ML estimates (not calculations):

With ML-HSE06+SOC, we obtain for InP/AlAs0.375Sb0.625 on GaSb(001) (remark: this method failed a lab check) a hole barrier from the first layer into the second of -0.32 eV.

With ML-HSE06+SOC, we obtain for the junction between GaAs and In$_{0.0625}$Al$_{0.875}$Ga$_{0.0625}$P grown on ZnS(110) (remark: this method failed a lab check) a hole barrier from the first layer into the second of 1.21 eV.

With ML-HSE06+SOC, we obtain for the junction between In$_{0.25}$Ga$_{0.75}$As$_{0.1875}$Sb$_{0.8125}$ and InAsP (P content 31.25%) grown on InAs(001) (remark: this method failed a lab check) a hole barrier from the first layer into the second of 0.64 eV.

Calculations on the junction between Zn$_{0.8125}$Cd$_{0.0625}$Mg$_{0.125}$Te and InGaSb (In content 31.25%) grown on InAs(001) with ML-HSE06+SOC (remark: this method failed a lab check) yield a hole barrier from the first layer into the second of -0.92 eV.

With ML-HSE06+SOC, we obtain for the junction between ZnSTe (Te content 62.5%) and AlGaAs (Al content 87.5%) grown on GaAs(001) (remark: this method failed a lab check) a hole barrier from the first layer into the second of 0.31 eV.

Calculations on Si0.25Ge0.75/Si0.1875Ge0.8125 on ZnSe0.8125Te0.1875(110) with ML-HSE06+SOC (remark: this method failed a lab check) yield a hole barrier from the first layer into the second of -0.06 eV.

Calculations on the junction between AlGaN (Al content 50%) and CdZnO (Cd content 6.25%) grown on GaN(0001) with ML-HSE06+SOC (remark: this method failed a lab check) yield a hole barrier from the first layer into the second of -0.45 eV.

With ML-HSE06+SOC, we obtain for In0.5625Al0.4375As/Zn0.125Mg0.875S0.125Se0.875 on InP(001) (remark: this method failed a lab check) a hole barrier from the first layer into the second of 1.57 eV.

With ML-HSE06+SOC, we obtain for the junction between InAlAs (In content 37.5%) and AlGaAs (Al content 50%) grown on InP(001) (remark: this method failed a lab check) a hole barrier from the first layer into the second of -0.20 eV.

Calculations on Si0.5625Ge0.34375Sn0.09375/Al0.4375Ga0.5625As on GaP0.1875Sb0.8125(001) with ML-HSE06+SOC (remark: this method failed a lab check) yield a hole barrier from the first layer into the second of 0.39 eV.

Calculations on ZnS0.9375Te0.0625/Ge on GaAs(001) with ML-HSE06+SOC (remark: this method failed a lab check) yield a hole barrier from the first layer into the second of -1.60 eV.

Calculations on the junction between CdSSe (Se content 62.5%) and In$_{0.4375}$Al$_{0.5625}$As$_{0.75}$P$_{0.25}$ grown on InP(001) with ML-HSE06+SOC (remark: this method failed a lab check) yield a hole barrier from the first layer into the second of -0.63 eV.

With ML-HSE06+SOC, we obtain for the junction between Ge and Al$_{0.25}$Ga$_{0.75}$As$_{0.9375}$Sb$_{0.0625}$ grown on GaAs(001) (remark: this method failed a lab check) a hole barrier from the first layer into the second of 0.60 eV.

With ML-HSE06+SOC, we obtain for In0.5625Ga0.4375As0.6875Sb0.3125/GaSb on In0.9375Ga0.0625P(001) (remark: this method failed a lab check) a hole barrier from the first layer into the second of -0.42 eV.

Calculations on the junction between InGaAs (In content 31.25%) and InAlAs (In content 12.5%) grown on GaAs(001) with ML-HSE06+SOC (remark: this method failed a lab check) yield a hole barrier from the first layer into the second of 0.56 eV.

With ML-HSE06+SOC, we obtain for In0.125Ga0.875As/Si0.5Ge0.375Sn0.125 on InP(001) (remark: this method failed a lab check) a hole barrier from the first layer into the second of -0.24 eV.

With ML-HSE06+SOC, we obtain for the junction between InGaAs (In content 87.5%) and In$_{0.9375}$Ga$_{0.0625}$P$_{0.9375}$Sb$_{0.0625}$ grown on InP(110) (remark: this method failed a lab check) a hole barrier from the first layer into the second of 0.41 eV.

With ML-HSE06+SOC, we obtain for the junction between In$_{0.8125}$Ga$_{0.1875}$As$_{0.1875}$P$_{0.8125}$ and InAsP (P content 25%) grown on InP(001) (remark: this method failed a lab check) a hole barrier from the first layer into the second of -0.33 eV.

Calculations on the junction between InAs and InGaSb (In content 87.5%) grown on InP$_{0.25}$Sb$_{0.75}$(001) with ML-HSE06+SOC (remark: this method failed a lab check) yield a hole barrier from the first layer into the second of -0.42 eV.

With ML-HSE06+SOC, we obtain for the junction between InGaAs (In content 12.5%) and Al$_{0.6875}$Ga$_{0.3125}$As$_{0.6875}$P$_{0.3125}$ grown on GaAs(001) (remark: this method failed a lab check) a hole barrier from the first layer into the second of 0.55 eV.

With ML-HSE06+SOC, we obtain for the junction between AlGaN (Al content 18.75%) and InGaN (In content 18.75%) grown on GaN(0001) (remark: this method failed a lab check) a hole barrier from the first layer into the second of -0.37 eV.

Calculations on the junction between SiGe (Ge content 75%) and In$_{0.375}$Al$_{0.625}$As$_{0.625}$P$_{0.375}$ grown on Si$_{0.25}$Ge$_{0.75}$(110) with ML-HSE06+SOC (remark: this method failed a lab check) yield a hole barrier from the first layer into the second of 0.72 eV.

Calculations on GaN/In0.3125Al0.6875N on Al0.3125Ga0.6875N(0001) with ML-HSE06+SOC (remark: this method failed a lab check) yield a hole barrier from the first layer into the second of 0.01 eV.

With ML-HSE06+SOC, we obtain for the junction between ZnSe and SiGe (Ge content 31.25%) grown on Si$_{0.25}$Ge$_{0.75}$(001) (remark: this method failed a lab check) a hole barrier from the first layer into the second of -0.96 eV.